# Values estimated by a neural network for real and hypothetical materials (not first-principles results)

SrTe$_2$ in Pnma, F-for-Te substitution, growth conditions giving the lowest defect formation energy by ML-r2SCAN with HSE06 band edges (remark: further charges may be stable) -> formation energy with Fermi level in mid gap 1.26 eV
CsNbW$_2$Se$_6$ in P$\bar{6}$2m, W monovacancy, growth conditions giving the lowest defect formation energy by ML-r2SCAN with HSE06 band edges (remark: further charges may be stable) -> formation energy with Fermi level in mid gap 2.73 eV